crystal; space group; system; functional; remark; donor level (0/1+) above Ev [eV]
K2Fe(SeO3)2; R-3m; Se on K's site; ML-r2SCAN with HSE06 band edges; further charges may be stable; 1.90
C6Br12O2; P-1, No. 2; V(Br) defect; ML-r2SCAN+rVV10 with HSE06 band edges; further charges may be stable; 1.32